Surrogate-model predictions for possibly hypothetical materials.

Calculations on Tl2Ag2Se3O [C2] with ML-r2SCAN+rVV10 yield an energy of formation of -0.28 eV/atom.